amorphous Zn61Al17Sn14Mo8 oxide was studied in ML-r2SCAN (remark: a learned potential made the glass), where its static dielectric constant equals 13.4.